Learned estimates of DFT results for materials that may not exist.

Within ML-r2SCAN, the neutral v_Ti defect in Ti3VReCoO in I41md, tetragonal (under titanium-rich conditions) is found to have a unrelaxed formation energy of 3.87 eV.